Estimates for ideal, clean interfaces

- Hf(0001) on top of B-terminated VB2(0001) (aluminium diboride type): ML-r²SCAN+rVV10 (remark: this method has passed no lab check, and failed one on pairs that react) reversible work per unit area to separate the interface into two free surfaces 7.3 J/m2
- I-42m Cu2ZnGeSe4(101) on R-3m B6As(0001): ML-r²SCAN+rVV10 work per unit area to separate the interface into two free surfaces 2.16 J/m2
- ScNi2(110) [Fd-3m]/Pt(110) [Fm-3m]: ML-r²SCAN+rVV10 work per unit area to separate the interface into two free surfaces 5.59 J/m2
- BaHBr(001) [P4/nmm]/ZrS2(0001) [P-3m1]: ML-r²SCAN+rVV10 work per unit area to separate the interface into two free surfaces 0.26 J/m2